# A fitted model's guesses for real and hypothetical materials (not first-principles results)

[ML-r2SCAN] orthorhombic BaO₄Tc [Cmcm]: bulk modulus = 52 GPa
[ML-r2SCAN] tetragonal Sn [I4₁/amd], dilute solid solution of silver: solution energy relative to the elemental solute = 0.42 eV
[ML-HSE06] monoclinic Ca₃GeSiSr [P2₁/m]: estimated electronic band gap = 0.68 eV
[ML-r2SCAN] rhombohedral C₂GaIn₉S₁₃Ta₄ [R3]: bulk modulus = 20.7 GPa
[ML-r2SCAN] Sc3Ni2Si3 [Cmcm], neutral Si vacancy, Si-rich: formation energy = 3.04 eV
[ML-HSE06] monoclinic GeNb₂S₄ [P2/m]: estimated electronic band gap = 0.00 eV
[ML-r2SCAN+U] triclinic Li₃O₁₂V₄ [P1̄] (remark: without LO-TO splitting): maximum zone-center phonon frequency (no LO-TO splitting) = 992 1/cm
[ML-r2SCAN+rVV10] monoclinic F₄K₂Pd(2 0 1̄) surface [C2/m]: surface formation energy = 0.30 J/m^2
[ML-r2SCAN] Rh₃Se₈ contact to SiGe(110): interfacial energy per unit area (γ_int) = 0.42 J/m^2
[ML-r2SCAN] amorphous SiO₂/HfO₂ gate stack with 50% Ce–50% W oxide dipole layer (remark: a learned potential made the glass; this method failed a lab check; the HfO2 is largely crystalline): ΔVT = -0.474 V
[ML-r2SCAN] hexagonal Ru [P6₃/mmc], dilute solid solution of zirconium: solution energy relative to the elemental solute = -0.27 eV
[ML-r2SCAN+rVV10 with HSE06 band edges] rhombohedral InSe(0001)/t-HfO₂(001): valence-band offset (film minus the substrate) = 3.21 eV